crystal & space group & system & theory & remark & result \\
\hline
amorphous Ge$_{0.39}$Si$_{0.17}$Se$_{0.44}$ & - & - & ML-HSE06 & a learned potential made the glass & predicted energy gap excluding band tails 1.81 eV \\
Ni(001) on SnO2(100) (rutile structure) & - & - & ML-r2SCAN+rVV10 with HSE06 band edges & - & electron barrier height -0.19 eV \\
amorphous aluminum silicon oxynitride (Si/(Al+Si) = 0.33, N/(N+O) = 0.14) & - & - & ML-r2SCAN & a learned potential made the glass & predicted E$_g$ including tail states 3.62 eV \\
BiSi/amorphous HfSiO$_4$ & - & - & ML-r2SCAN & a learned potential made the glass & ideal work of separation with unrelaxed surfaces 0.33 J m-2 \\
K2Hf4Ta2N9 & P4/nmm & (001) surface & ML-RPBE & - & RPBE adsorption energy of H -0.10 eV \\
tetragonal CaAl$_3$Ag$_4$Au$_4$ & P4/mmm & - & ML-r2SCAN & - & formation energy -0.34 eV/atom \\
largely disordered Zr$_3$Tc/amorphous HfSiO$_4$ & - & - & ML-r2SCAN & a learned potential made the glass; this method failed a lab check & effective work function 3.88 eV \\
trigonal Mg$_2$Ag$_3$B$_3$S$_8$ & P31c & - & ML-r2SCAN & - & clamped-ion dielectric permittivity ε(∞) 5.16 \\